ML-r2SCAN with HSE06 band edges predicts that the $\mathrm{As_{Te}}$ defect in barium tellurite (BaTeO$_{3}$) in P2$_{1}$/m (remark: further charges may be stable) has a trap level E$_{t}$ − E$_{v}$ (0/−) of 1.7 eV.
ML-r2SCAN with HSE06 band edges gives the $\mathrm{P_{S}}$ defect in CdCu$_{2}$GeSe$_{3}$S in Cm (remark: further charges may be stable) a trap level E$_{t}$ − E$_{v}$ (0/−) of 0.2 eV.
ML-r2SCAN with HSE06 band edges gives the $\mathrm{Te_{Se}}$ defect in K$_{6}$Te$_{2}$Se in Immm (remark: further charges may be stable) a trap level E$_{t}$ − E$_{v}$ (0/−) of 3.2 eV.
ML-r2SCAN with HSE06 band edges predicts that the $\mathrm{Li_{Ag}}$ defect in AlAg$_{2}$BTe$_{4}$ in I-4 (remark: further charges may be stable) has a trap level E$_{t}$ − E$_{v}$ (0/−) of 1.7 eV.
ML-r2SCAN with HSE06 band edges gives the $\mathrm{S_{O}}$ defect in bixbyite dysprosium oxide (remark: further charges may be stable; 4f levels left out) a trap level E$_{t}$ − E$_{v}$ (0/−) of 5.2 eV.
ML-r2SCAN with HSE06 band edges gives the $\mathrm{Mg_{Sb}}$ defect in Ir$_{2}$TaYSb$_{2}$ in I-42d (remark: further charges may be stable) a trap level E$_{t}$ − E$_{v}$ (0/−) of 0.0 eV.
ML-HSE06 predicts that the $\mathrm{V_{In}}$ defect in IrInScO$_{6}$ in P321 (remark: further charges may be stable) has a trap level E$_{t}$ − E$_{v}$ (0/−) of 0.9 eV.
ML-r2SCAN+rVV10 with HSE06 band edges gives the $\mathrm{Se_{Cd}}$ defect in ZnCdSe$_{2}$ in I-42d (remark: further charges may be stable) a trap level E$_{t}$ − E$_{v}$ (0/−) of 1.7 eV.
ML-r2SCAN with HSE06 band edges gives Ir on V's site in SrVO2(SeO3)Cl in Pbca (remark: further charges may be stable) a trap level E$_{t}$ − E$_{v}$ (0/−) of 2.8 eV.
ML-r2SCAN with HSE06 band edges predicts that the $\mathrm{Cl_{O}}$ defect in Ca$_{2}$BaO$_{3}$ in P-3m1 (remark: further charges may be stable) has a trap level E$_{t}$ − E$_{v}$ (0/−) of 4.4 eV.
ML-r2SCAN with HSE06 band edges predicts that the $\mathrm{V_{H}}$ defect in Os$_{2}$Cu$_{4}$LiH$_{13}$ in P6$_{3}$/mmc (remark: further charges may be stable) has a trap level E$_{t}$ − E$_{v}$ (0/−) of 1.8 eV.
ML-DD-RSH-CAM gives interstitial H in ZnTiO3 in R-3 (remark: further charges may be stable) a trap level E$_{t}$ − E$_{v}$ (0/−) of 5.1 eV.